Estimates for ideal, clean interfaces

compound, functional, remark, W_sep [J/m^2]
fcc Au(110) on top of monoclinic ScNbO4(110), ML-estimated r2SCAN+rVV10, this method failed a lab check: work of separation, 0.74
η′-Cu6Sn5(110) on top of cubic CuBr(100), ML-estimated r2SCAN+rVV10, this method failed a lab check: work of separation, 0.9
SrO-terminated SrTiO3(001) (cubic perovskite structure)–CoAl(110) interface, ML-estimated r2SCAN+rVV10, this method failed a lab check: a work of adhesion's change between two substrates, 0.84
tetragonal CoPt(001) on top of tetragonal CoSn2(100), ML-estimated r2SCAN+rVV10, -, 3
hexagonal Hf(0001) on top of hexagonal PtSb(10-10), ML-estimated r2SCAN+rVV10, -, 3.27
trigonal Co2AlSi2(0001) on top of CrB-type NiB(010), ML-estimated r2SCAN+rVV10, -, 2.7
monoclinic Pt3Si(10-1) on top of monoclinic YTaO4(001), ML-estimated r2SCAN+rVV10, this method failed a lab check: work of separation, 1.21
Fd-3m LaRu2(111) on P-3m1 Mg3Sb2(0001), ML-estimated r2SCAN+rVV10, this method failed a lab check: work of separation, 2.22
cubic LaMg(110) on top of L10 MnPt(110), ML-estimated r2SCAN+rVV10, -, 2.96
cubic Mo3Ga(100) on top of cubic RuAl(100), ML-estimated r2SCAN+rVV10, -, 5.93
TiAl-terminated Ti3AlN(111) (antiperovskite structure)–Pt(111) interface, ML-estimated r2SCAN+rVV10, "this method has passed no lab check, and failed one on pairs that react", 5.85
Fm-3m Cu(111) on P3221 CaIr2P2(0001), ML-estimated r2SCAN+rVV10, this method failed a lab check: work of separation, 2.39